## rhombohedral Ti2Zr2Sr3CaO12 [R3m]
ML-r2SCAN shifted to the HSE06 gap results
refractive index at 589 nm: 2.1